These calculated values have been blurred a little, so none is exact

| Formula | Space group | Case | Method | Remark | Result |
|---|---|---|---|---|---|
| monoclinic HfO2 | P21/c | Y on Hf's site next to interstitial Cu | approximate HSE | - | complex binding energy for Y_Hf⁻¹ + Cu_i⁺² → (Y_Hf-Cu_i)⁺¹ (positive if bound) 0.18 eV |
| Si | - | complex of a substitutional gold impurity and a substitutional phosphorus impurity | approximate HSE | - | complex binding energy for Au_Si⁰ + P_Si⁺¹ → (Au_Si-P_Si)⁺¹ (positive if bound) 0.44 eV |
| fluorite CaF2 | - | complex of an interstitial hydrogen atom and an interstitial hydrogen atom | approximate HSE | - | complex binding energy for H_i⁻¹ + H_i⁻¹ → (H_i-H_i)⁻² (positive if bound) -0.26 eV |
| GaP | - | tungsten hopping between interstitial positions, q=0 | approximate r²SCAN | If the spin changes on the way, to 2 unpaired electrons, the barrier in r2SCAN in the smaller cell could be as low as 2.00 eV; If the spin changes on the way, to 4 unpaired electrons, the barrier in r2SCAN could be as low as 1.76 eV; If the spin changes on the way, to 4 unpaired electrons, the barrier in HSE06 could be as low as 1.84 eV | 3D migration energy barrier Em 2.12 eV |
| cubic BAs | F-43m | complex of a silicon-on-boron substitution and a silicon-on-boron substitution | approximate HSE | - | (+1/0) charge transition level above the VBM 1.89 eV |
| GaN | - | complex of a scandium-on-gallium substitution and a silicon-on-gallium substitution | approximate HSE | - | complex binding energy for EF at the VBM (positive if bound) 0.04 eV |
| tetragonal SrTiO3 | I4/mcm | silicon hopping between interstitial positions, q=+4 | approximate HSE | - | 3D migration energy barrier Em 1.78 eV |
| cubic diamond (C) | - | complex of a substitutional tin impurity and a substitutional tin impurity | approximate HSE | Sn_C–Sn_C(0) may not be converged | complex binding energy for Sn_C⁰ + Sn_C⁰ → (Sn_C-Sn_C)⁰ (positive if bound) -5.01 eV |
| ZnO | - | complex of an aluminum-on-zinc substitution and an oxygen vacancy defect | approximate HSE | - | (+3/+1) charge transition level above the VBM 1.57 eV |
| α-quartz SiO2 | P3221 | C on Si's site next to a vacancy of O | approximate HSE | C_Si–v_O(+2) may not be converged | complex binding energy for C_Si⁰ + Vac_O⁺² → (C_Si-Vac_O)⁺² (positive if bound) 3.1 eV |
| monoclinic ZrO2 | P21/c | In on Zr's site | approximate HSE | the host may rearrange around In_Zr(+1) | (+1/0) charge transition level above the VBM 0.33 eV |
| 4H-SiC | P63mc | complex of a boron-on-silicon substitution and a beryllium-on-silicon substitution | approximate HSE | - | complex binding energy for EF at the VBM (positive if bound) 0.68 eV |
| HfZrO4 | Pc | complex of a nitrogen-on-oxygen substitution and a scandium-on-hafnium substitution, chemically ordered alloy | approximate HSE | - | complex binding energy for neutral defects (positive if bound) 1.38 eV |
| A-La2O3 | - | complex of a germanium-on-lanthanum substitution and a nitrogen-on-oxygen substitution | approximate HSE | Ge_La–N_O(+5) may not be converged; N_O(+4) may not be converged | complex binding energy for Ge_La⁺¹ + N_O⁺⁴ → (Ge_La-N_O)⁺⁵ (positive if bound) 0.58 eV |
| ZrSiO4 | I41/amd | Al on Si's site next to a vacancy of O | approximate HSE | - | complex binding energy for Al_Si⁰ + Vac_O⁺² → (Al_Si-Vac_O)⁺² (positive if bound) 0.76 eV |
| AlN | - | complex of an interstitial hydrogen atom and an interstitial hydrogen atom | approximate HSE | - | complex binding energy for H_i⁺¹ + H_i⁺¹ → (H_i-H_i)⁺² (positive if bound) -0.56 eV |